Surrogate-model predictions

Calculations on Fm-3m Cu(100) on P63/mmc Mg(0001) with ML-r2SCAN+rVV10 yield an ideal work of separation of 2.31 J m⁻².
With ML-r2SCAN+rVV10, we obtain for Pnma BaBr2(101) on P21/c HfO2(10-1) an ideal work of separation of 0.75 J m⁻².
With ML-r2SCAN+rVV10, we obtain for a TaIrTe4(001)/LaH2(110) stack an ideal work of separation of 0.92 J m⁻².
With ML-r2SCAN+rVV10, we obtain for a V3B2(201)/CuAlTe2(110) stack (remark: this method failed a lab check: work of separation) an ideal work of separation of 2.18 J m⁻².
With ML-r2SCAN+rVV10, we obtain for a Ba(110) coating on NaTaO3(120) (orthorhombic perovskite structure) (remark: this method failed a lab check: a work of adhesion's change between two substrates) an ideal work of separation of 1.08 J m⁻².
With ML-r2SCAN+rVV10, we obtain for P4/mmm FePt(100) on Fddd RuGa2(010) (remark: this method failed a lab check: work of separation) an ideal work of separation of 3.39 J m⁻².
With ML-r2SCAN+rVV10, we obtain for a Ta(100)/MnPS3(001) stack (remark: this method failed a lab check: work of separation) an ideal work of separation of 3.1 J m⁻².
With ML-r2SCAN+rVV10, we obtain for a Ta3AlC2(0001)/δ-NbN(100) stack an ideal work of separation of 3.2 J m⁻².
With ML-r2SCAN+rVV10, we obtain for a LuPd(110)/Ca4P2O(001) stack (remark: this method failed a lab check: work of separation) an ideal work of separation of 1.18 J m⁻².
Calculations on a Mo2B(101)/CdF2(110) stack with ML-r2SCAN+rVV10 (remark: this method failed a lab check: work of separation) yield an ideal work of separation of 2.17 J m⁻².
Calculations on an AgScO2(01-12)/SrSe(100) stack with ML-r2SCAN+rVV10 yield an ideal work of separation of 0.72 J m⁻².
With ML-r2SCAN+rVV10, we obtain for a Ti9Se2(010)/V5Si3(100) stack an ideal work of separation of 3.42 J m⁻².
With ML-r2SCAN+rVV10, we obtain for a SrSi6N8(100)/RbLaSe2(10-14) stack an ideal work of separation of 1.58 J m⁻².
With ML-r2SCAN+rVV10, we obtain for a Fe4N(110)/AlN(11-20) stack (remark: this method failed a lab check: work of separation) an ideal work of separation of 2.61 J m⁻².
Calculations on an Ir3Ge7(110)/Mo(110) stack with ML-r2SCAN+rVV10 yield an ideal work of separation of 3.86 J m⁻².
Calculations on a hexagonal BN(0001)/BaAgP(11-20) stack with ML-r2SCAN+rVV10 yield an ideal work of separation of 0.4 J m⁻².
With ML-r2SCAN+rVV10, we obtain for a Cu(110)/Nb3Pt(100) stack an ideal work of separation of 3.86 J m⁻².
With ML-r2SCAN+rVV10, we obtain for Fm-3m PaAs(100) on P21/c ZrO2(111) (remark: this method failed a lab check: work of separation) an ideal work of separation of 1.52 J m⁻².
With ML-r2SCAN+rVV10, we obtain for a Ca(111) coating on HfSi(210) (FeB structure) (remark: this method has passed no lab check, and failed one on pairs that react) an ideal work of separation of 1.86 J m⁻².
With ML-r2SCAN+rVV10, we obtain for a MnAl(001)/CuPN2(110) stack (remark: this method failed a lab check: work of separation) an ideal work of separation of 2.67 J m⁻².
Calculations on a TiAl(101) coating on TiN(001) (rock salt structure) with ML-r2SCAN+rVV10 (remark: this method has passed no lab check, and failed one on pairs that react) yield an ideal work of separation of 2.05 J m⁻².
With ML-r2SCAN+rVV10, we obtain for a BiOBr(001)/Cu2ZnSnS4(100) stack an ideal work of separation of 0.21 J m⁻².
Calculations on a tetragonal YSi2(001)/Ni3Sn4(001) stack with ML-r2SCAN+rVV10 yield an ideal work of separation of 2.27 J m⁻².
Calculations on Fm-3m La(111) on Cmc21 MoP2(010) with ML-r2SCAN+rVV10 yield an ideal work of separation of 2.89 J m⁻².
With ML-r2SCAN+rVV10, we obtain for a NiB(010)/HfSiO4(110) stack (remark: this method failed a lab check: work of separation) an ideal work of separation of 0.81 J m⁻².
Calculations on a RhSi(111)/CuTe(001) stack with ML-r2SCAN+rVV10 yield an ideal work of separation of 1.3 J m⁻².
With ML-r2SCAN+rVV10, we obtain for a cubic TaN(100)/Ta3Al2C(100) stack an ideal work of separation of 4.16 J m⁻².
Calculations on Pm-3m RuAl(100) on Fm-3m YSe(100) with ML-r2SCAN+rVV10 yield an ideal work of separation of 2.98 J m⁻².
With ML-r2SCAN+rVV10, we obtain for P4/mmm NbRu(101) on Pm-3n V3Si(100) an ideal work of separation of 4.77 J m⁻².
Calculations on a NiSi2(111)/FePt(100) stack with ML-r2SCAN+rVV10 yield an ideal work of separation of 3.73 J m⁻².
Calculations on a Cr3Si(110)/Nb(110) stack with ML-r2SCAN+rVV10 yield an ideal work of separation of 5.35 J m⁻².
Calculations on a Pt2Si3(0001)/Er(0001) stack with ML-r2SCAN+rVV10 yield an ideal work of separation of 3.67 J m⁻².